Machine-learned estimates follow: all values approximate what the named method would give, and none is a calculation or measurement. Some random noise has been added.

For the defect binding energy (pair and separate parts all uncharged, positive means bound) of a pair of adjacent defects in MgO comprising substitutional Pd on the Mg site and the Zn interstitial, surrogate HSE06 yields 4.9 eV.
The surrogate HSE06 functional places the pair binding strength (energy by which the neutral pair lies below its separate neutral constituents) for an interstitial Mo atom next to the P_As substitutional defect in In0.5Ga0.5As, with In and Ga in alternate (001) planes (the real alloy is mostly random) at 0.39 eV.
The surrogate HSE06 neutral complex binding energy for the V_O defect next to F substituting for O in Sc2O3 (Ia-3) is -0.8 eV.
The surrogate HSE06 data give the defect-pair binding energy (all species neutral, positive for attraction) for a single Cd atom replacing W directly beside a vacancy left by a missing W atom in monolayer WS2 as 0.7 eV.
In the surrogate HSE06 description of 4H-SiC containing the Cl_i defect and Fe at a site normally held by Si as nearest neighbours, the binding energy (separated minus paired, all defects neutral) is 3.4 eV.
Question: For the V_Mo defect immediately neighbouring Sb at a site normally held by Mo in monolayer MoSe2, what is the pair dissociation energy (energy needed to split the neutral pair into isolated neutral defects) in surrogate HSE06? Answer: 1.52 eV.
What does surrogate HSE06 give for the pairwise binding energy of a defect pair in AlAs (F-43m) with one vanadium atom in an interstitial position next to the Se_As substitutional defect (remark: all defects neutral)? 0.4 eV.
